Surrogate-model predictions

1. Fm-3m GdSb(100) on Pm-3m YAg(111): estimated r2SCAN+rVV10 work of separation 2.16 J/m²
2. Cmcm LaRh(010) on P63/mmc Ti2AlN(10-10): estimated r2SCAN+rVV10 work of separation 1.53 J/m²
3. potassium(110) on a BaO-terminated barium zirconate (001) (cubic perovskite structure) substrate: estimated r2SCAN+rVV10 (remark: this method failed a lab check: a work of adhesion's change between two substrates) work of separation 0.31 J/m²
4. Ti$_3$Se$_4$(11-20) (P6$_3$/m) with a platinum silicide (100) (Pnma) overlayer: estimated r2SCAN+rVV10 work of separation 1.2 J/m²
5. Nb$_3$B$_4$(001) (Immm) with an YbIn(110) (Pm-3m) overlayer: estimated r2SCAN+rVV10 work of separation 3.2 J/m²
6. Pm-3m TiRu(100) on C2/m Sr2Ru3O10(10-1): estimated r2SCAN+rVV10 work of separation 6.76 J/m²
7. palladium diselenide (001) (Pbca) with an iridium(100) (Fm-3m) overlayer: estimated r2SCAN+rVV10 (remark: this method failed a lab check: work of separation) work of separation 2.2 J/m²
8. MgPd(110) (Pm-3m) with an YMg(110) (Pm-3m) overlayer: estimated r2SCAN+rVV10 work of separation 2.26 J/m²
9. lanthanum copper oxyselenide (101) (P4/nmm) with a thorium monotelluride (111) (Pm-3m) overlayer: estimated r2SCAN+rVV10 (remark: this method failed a lab check: work of separation) work of separation 1.49 J/m²
10. potassium chloride (100) (Fm-3m) with a lanthanum antimonide (100) (Fm-3m) overlayer: estimated r2SCAN+rVV10 (remark: this method failed a lab check: work of separation) work of separation 0.56 J/m²
11. nickel antimonide (10-11) (P6$_3$/mmc) with a NbRh$_3$(100) (Pm-3m) overlayer: estimated r2SCAN+rVV10 work of separation 3.56 J/m²
12. Fm-3m Ni(100) on P213 ZrOS(110): estimated r2SCAN+rVV10 (remark: this method failed a lab check: work of separation) work of separation 2.25 J/m²
13. LaZn$_5$(0001) (P6/mmm) with a titanium diselenide (0001) (P-3m1) overlayer: estimated r2SCAN+rVV10 work of separation 1.21 J/m²
14. NaErS$_2$(0001) (R-3m) with a silicon(111) (Fd-3m) overlayer: estimated r2SCAN+rVV10 work of separation 0.8 J/m²
15. rhodium(III) sulfide (001) (Pbcn) with a molybdenum(110) (Im-3m) overlayer: estimated r2SCAN+rVV10 (remark: this method failed a lab check: work of separation) work of separation 3.33 J/m²
16. Fm-3m TiC(100) on P2/c InNbO4(11-1): estimated r2SCAN+rVV10 (remark: this method failed a lab check: work of separation) work of separation 1.27 J/m²
17. thorium disulfide (100) (Pnma) with a calcium telluride (100) (Fm-3m) overlayer: estimated r2SCAN+rVV10 work of separation 0.37 J/m²
18. calcium molybdate (001) (I4$_1$/a) with a boron suboxide (01-12) (R-3m) overlayer: estimated r2SCAN+rVV10 work of separation 2.47 J/m²
19. silver metagermanate (001) (P2$_1$2$_1$2$_1$) with a rubidium hydride (110) (Fm-3m) overlayer: estimated r2SCAN+rVV10 work of separation 1.33 J/m²
20. P-31m Ta2N(0001) on Pmmn Ag3Sn(100): estimated r2SCAN+rVV10 work of separation 3.46 J/m²
21. beryllium(0001) on a strontium fluoride (110) (fluorite structure) substrate: estimated r2SCAN+rVV10 (remark: this method failed a lab check: a work of adhesion's change between two substrates) work of separation 0.31 J/m²
22. gold(100) (Fm-3m) with an YCu$_5$(10-10) (P6/mmm) overlayer: estimated r2SCAN+rVV10 work of separation 3.17 J/m²
23. copper antimony disulfide (001) (Pnma) with a Fe$_3$Al$_2$Si$_4$(001) (Cmcm) overlayer: estimated r2SCAN+rVV10 (remark: this method failed a lab check: work of separation) work of separation 1.92 J/m²
24. Fm-3m YH2(110) on P4/nmm PaAs2(001): estimated r2SCAN+rVV10 work of separation 1.39 J/m²
25. Pm-3m TiRe(110) on R3c BiFeO3(11-20): estimated r2SCAN+rVV10 (remark: this method failed a lab check: work of separation) work of separation 3.84 J/m²
26. sodium phosphide (0001) (P6$_3$/mmc) with a ditantalum silicide (112) (I4/mcm) overlayer: estimated r2SCAN+rVV10 (remark: this method failed a lab check: work of separation) work of separation 2.09 J/m²
27. P6422 TaSi2(10-11) on P4/nmm HfSiS(001): estimated r2SCAN+rVV10 work of separation 1 J/m²
28. magnesium cyanamide (01-12) (R-3m) with a scandium diboride (0001) (P6/mmm) overlayer: estimated r2SCAN+rVV10 (remark: this method failed a lab check: work of separation) work of separation 1.14 J/m²
29. Nb$_3$Au(111) (Pm-3n) with an iridium oxide (110) (P4$_2$/mnm) overlayer: estimated r2SCAN+rVV10 work of separation 4.83 J/m²
30. Ni$_3$Sn$_4$(001) (C2/m) with a TiTc(100) (Pm-3m) overlayer: estimated r2SCAN+rVV10 work of separation 3.28 J/m²
31. platinum ditelluride (0001) (P-3m1) with a Ta$_2$GaC(0001) (P6$_3$/mmc) overlayer: estimated r2SCAN+rVV10 work of separation 2.17 J/m²
32. zirconium trialuminide (001) (I4/mmm) with an aluminum(110) (Fm-3m) overlayer: estimated r2SCAN+rVV10 work of separation 2.18 J/m²